Machine-learning estimates, not calculations

1. R-3c LaAlO3(0001) on C2/c CaAl4O7(100): ML-predicted r²SCAN+rVV10 work of separation 2 J/m²
2. tetragonal BaNb7O9(001)/cubic CaSe(100) junction: ML-predicted r²SCAN+rVV10 (remark: this method failed a lab check: work of separation) work of separation 1.3 J/m²
3. CuPd(110) on ZnTiO3(0001) (ilmenite structure): ML-predicted r²SCAN+rVV10 (remark: this method failed a lab check: a work of adhesion's change between two substrates) work of separation 1.2 J/m²
4. Co(0001) on ZrO2(100) (polar orthorhombic hafnia structure): ML-predicted r²SCAN+rVV10 (remark: this method failed a lab check: a work of adhesion's change between two substrates) work of separation 1.5 J/m²
5. fluorite CaF2(110)/tetragonal AlInP2(112) [zincblende (110)] junction: ML-predicted r²SCAN+rVV10 work of separation 1.1 J/m²
6. bcc Nb(110)/orthorhombic Ca2Si(100) junction: ML-predicted r²SCAN+rVV10 (remark: this method failed a lab check: work of separation) work of separation 1.9 J/m²
7. Tl(0001) on Ni2B(112) (CuAl2 structure): ML-predicted r²SCAN+rVV10 (remark: this method has passed no lab check, and failed one on pairs that react) work of separation 2 J/m²
8. hexagonal Ba4Ta2O9(0001)/spinel Mg2GeO4(111) junction: ML-predicted r²SCAN+rVV10 work of separation 0.9 J/m²
9. orthorhombic PtSi(101)/fcc Pt(111) junction: ML-predicted r²SCAN+rVV10 work of separation 3.6 J/m²
10. cubic Ag3PO4(110)/perovskite SrBiO3(010) junction: ML-predicted r²SCAN+rVV10 work of separation 1 J/m²
11. fcc Pd(110)/cubic YP(100) junction: ML-predicted r²SCAN+rVV10 work of separation 3.1 J/m²
12. foordite SnNb2O6(001)/rhombohedral LiNbO3(11-20) junction: ML-predicted r²SCAN+rVV10 work of separation 1.4 J/m²
13. hexagonal Ho(0001)/β-Mo2N(001) junction: ML-predicted r²SCAN+rVV10 work of separation 3.5 J/m²
14. cubic CoGa(110)/orthorhombic YGe3(010) junction: ML-predicted r²SCAN+rVV10 work of separation 2.8 J/m²
15. tetragonal Hf2Ge(101)/fcc Cu(111) junction: ML-predicted r²SCAN+rVV10 work of separation 3.2 J/m²
16. tetragonal Zr9S2(001)/cubic RbCaF3(100) junction: ML-predicted r²SCAN+rVV10 (remark: this method failed a lab check: work of separation) work of separation 0.9 J/m²
17. cubic MgAg(110)/wurtz-stannite AgCd2GaS4(100) junction: ML-predicted r²SCAN+rVV10 (remark: this method failed a lab check: work of separation) work of separation 1.2 J/m²
18. Pnnm FeAs2(010) on Pna21 ZnCl2(110): ML-predicted r²SCAN+rVV10 work of separation 0.6 J/m²
19. fcc Rh(100)/cubic CsPbF3(100) junction: ML-predicted r²SCAN+rVV10 (remark: this method failed a lab check: work of separation) work of separation 0.9 J/m²
20. I4/mmm TiH2(112) on P3121 Te(10-10): ML-predicted r²SCAN+rVV10 (remark: this method failed a lab check: work of separation) work of separation 1.3 J/m²
21. tetragonal WO3(001)/α-B6O(01-12) junction: ML-predicted r²SCAN+rVV10 work of separation 2.2 J/m²
22. CsCl-type TmTl(110)/trigonal SrZn2As2(0001) junction: ML-predicted r²SCAN+rVV10 (remark: this method failed a lab check: work of separation) work of separation 1.5 J/m²
23. NaTl-type LiGa(110)/tetragonal ZnGeP2(110) junction: ML-predicted r²SCAN+rVV10 (remark: this method failed a lab check: work of separation) work of separation 1.4 J/m²
24. trigonal Ta2C(0001)/fcc Ag(100) junction: ML-predicted r²SCAN+rVV10 work of separation 3.3 J/m²